Calculated results with some random noise added

approximate HSE06 predicts that F on the C sublattice immediately neighbouring substitutional Ti on the Si site in 4H-SiC in P63mc has a transition level above valence band (0/-1) of 2.06 eV.
approximate HSE06 gives a V_O vacancy beside a Ca atom occupying an Al site in α-Al2O3 a transition level above valence band (0/-1) of 4.41 eV.
approximate HSE06 gives one Cu atom in an interstitial position next to Mg at a site normally held by Hf in monoclinic HfO2 in P21/c a +1/0 level, VBM-referenced of 1.68 eV.